CoRu$_{4}$In$_{4}$ (I4/mmm)
functional: ML-r2SCAN
mean imaginary dielectric constant ε₂ due to interband transitions at wavelengths of 800 to 2500 nm: 36.8

SrSn$_{3}$Nb$_{8}$O$_{24}$ (P1), 300 K
functional: ML-r2SCAN
lattice thermal conductivity: 1.65 W/(m K)

LaScNi (Pnma), (100) surface
functional: ML-r2SCAN
mean of the two principal surface stresses (tension positive): 1.18 N/m

Ni$_{3}$Zn$_{2}$ (Immm)
functional: ML-r2SCAN
imaginary part of the dielectric constant due to interband transitions at 0.75 eV: 47.7

Ca$_{2}$PN$_{3}$ (Cmcm)
functional: ML-r2SCAN
r2SCAN gap without SOC: 2.60 eV

Rb$_{2}$LiTaSe$_{4}$ (Cc)
functional: ML-r2SCAN+rVV10
c-axis electron effective mass: 1.69 mₑ

(0 1 1)-oriented Y$_{2}$SbGaS$_{6}$ surface (P2$_{1}$/m)
functional: ML-r2SCAN+rVV10
E$_{SS}$ − E$_{V}$ (filled surface states): 0.387 eV

TlP5S8 (Cm)
functional: ML-r2SCAN shifted to the HSE06 gap
predicted blueshift of the absorption onset from the bandgap: 0.128 eV

Cu$_{4}$Mo$_{3}$ (R$\bar{3}$m)
functional: ML-r2SCAN
average elastic wave velocity v$_{m}$: 3.10 km/s

AlAu$_{3}$Ga$_{2}$ (C2/m)
functional: ML-r2SCAN
width of the photon-energy range with hyperbolic dispersion: 0.000 eV

Ti$_{4}$RuGe (Pm)
functional: ML-r2SCAN
width of the photon-energy range with hyperbolic dispersion: 0.000 eV

RbCdCl$_{3}$ (P6$_{3}$/mmc)
functional: ML-r2SCAN+U+rVV10
c-axis electron effective mass: 0.49 mₑ

La$_{8}$MgCo$_{4}$Ni$_{3}$O$_{24}$ (R$\bar{3}$)
functional: ML-r2SCAN+U
maximum ω$_{LO}$(Γ): 660 cm-1

(30$\bar{3}$1)-oriented Ga$_{3}$Pd$_{8}$Au$_{2}$S$_{5}$ surface (P$\bar{6}$m2)
functional: ML-r2SCAN
mean of the two principal surface stresses (tension positive): 0.64 N/m

film of Pnma Ca$_{2}$Sn (001) on I$\bar{4}$2m NiSi$_{3}$P$_{4}$ (102)
functional: ML-r2SCAN+rVV10 with HSE06 band edges
conduction band offset E$_{c}$(Ca$_{2}$Sn) − E$_{c}$(NiSi$_{3}$P$_{4}$): -0.14 eV

LaGeSbIn (P$\bar{3}$m1)
functional: ML-r2SCAN
figure of merit ρ$_{0λ}$: 64.1 ×10⁻¹⁶ Ω m²